A machine-learned model estimated all of the following values to approximate the stated functional; they are not calculations or measurements. Some random noise has been added.

The estimated hybrid DFT (HSE06) result for the binding energy (positive if they attract) (between neutral defects) of S on Se's site next to interstitial N in 2H-WSe2 (P63/mmc) is 0.6 eV.
For the PdGa5 (relaxed from COD 1522867)/Si(110) heterointerface hosting Ge substituting for Si (remark: an idealized interface), the interface segregation energy expected from estimated DFT (r2SCAN) is -0.1 eV.
As for the Ba(110)/TiN(110) (rock salt structure) junction incorporating 7.9e14 P atoms per square centimetre (remark: not checked against measurements), the work of separation (relaxed separated slabs minus the joined interface, per unit area, with the impurity on its preferred side) with estimated DFT (r2SCAN) comes out at 1.0 J/m².
Density functional theory with estimated DFT (r2SCAN) puts the interface segregation energy (lowest-energy interface site minus semiconductor bulk site) for a substitutional Te atom at the interface of Si(110) with an overlayer of Ta3Au (relaxed from COD 1510309) (remark: an idealized interface) at about -2.1 eV.
For a system consisting of a film of Ru(0001) on RuO2(110) (rutile structure) with 1/2 ML of C at the interface (remark: not checked against measurements), the estimated DFT (r2SCAN) relaxed work of adhesion is 2.70 J/m².
With the estimated r²SCAN+rVV10 functional, the film-substrate work of separation (including relaxation, with the impurity remaining on the surface where it is more stable) for Sb(0001) on B-terminated ScB2(11-21) (aluminium diboride structure) with 1.9e14 atoms/cm² of H where the two meet (remark: this method has passed no lab check, and failed one on pairs that react) works out to 1.1 J/m².
The table lists the estimated DFT (r2SCAN) interface segregation energy for the RhGa/Si(001) heterointerface hosting a single In atom replacing Si (remark: an idealized interface) as -1.6 eV.
We report the estimated hybrid DFT (HSE06) Eb (neutral defects, positive if bound) for bismuth replacing zirconium neighboring a vacant zirconium site in monoclinic O2Zr (P2_1/c, No. 14) as about 3.0 eV.
Within the estimated hybrid DFT (HSE06) approximation, the binding energy (positive if they attract) (between neutral defects) for the Na_i–Sr_Ge center in diamond-cubic germanium (Fd-3m, no. 227) takes the value 1.9 eV.
Q: What is the estimated hybrid DFT (HSE06) E_b (positive means attraction) for neutral pair from neutral constituents for a pair made of Ca substituting for Si and Pd substituting for Ge in zinc-blende SiGe (F-43m, ordered alloy structure)? A: 1.6 eV.
The short answer is that the estimated r²SCAN+rVV10 work of separation (relaxed separated slabs minus the joined interface, per unit area, with the impurity on its preferred side) for the Au(111)-on-AlF3(01-12) (rhombohedral trifluoride structure) interface carrying Ti at an areal density of 9.7 nm^-2 (remark: this method failed a lab check: a work of adhesion's change between two substrates) is 1.1 J/m².
In this work, the minimum segregation energy (interface minus semiconductor interior, at the most favourable site) for Fe at an interstitial site at the Ge(111) face beneath a layer of Ag (remark: an idealized interface) at the estimated DFT (r2SCAN) level is -1.5 eV.
The table lists the estimated hybrid DFT (HSE06) binding energy (> 0 is attractive) for neutral pair from neutral constituents for F on O's site next to interstitial Ru in ceria (CeO2) (Fm-3m) as 0.7 eV.
We report the estimated hybrid DFT (HSE06) binding energy for neutral pair from neutral constituents (energy cost of separating the pair) for As_{Si}-Sb_{Ge} in zinc-blende Si0.5Ge0.5 (F-43m, ordered alloy phase) as about 0.38 eV.
